Li2AlAgHg2Se6 [I-4], Ag vacancy
functional: ML-DD-RSH-CAM
remark: further charges may be stable
transition level above valence band (0/-1): 0.3 eV

Ba₂YGaTe₅ [Cmc2₁], Ir incorporated on the Y sublattice
functional: ML-r2SCAN+rVV10 with HSE06 band edges
remark: further charges may be stable
transition level above valence band (0/-1): 0.8 eV

C5H7O2Tl [Iba2], C vacancy
functional: ML-DFT-HSE06
remark: further charges may be stable
transition level above valence band (0/-1): 3.5 eV

MgIn2Sb2Se2S6 [Pnma], Mg on S's site
functional: ML-r2SCAN with HSE06 band edges
remark: further charges may be stable
transition level above valence band (0/-1): 1.5 eV

Al₂Te₅ [C2/m], Sb incorporated on the Te sublattice
functional: ML-r2SCAN+rVV10 with HSE06 band edges
remark: further charges may be stable
transition level above valence band (0/-1): 0.7 eV

YCuHf₂N₄ [Cmcm], vacant Cu site
functional: ML-r2SCAN with HSE06 band edges
remark: further charges may be stable
transition level above valence band (0/-1): 0.0 eV

Rb₂Pd₃Se₄ [Fddd], F incorporated on the Se sublattice
functional: ML-DFT-HSE06
remark: further charges may be stable
transition level above valence band (0/-1): 1.3 eV

ReTe₂ [P-6m2], Mo incorporated on the Re sublattice
functional: ML-DD-RSH-CAM
remark: further charges may be stable
transition level above valence band (0/-1): 0.2 eV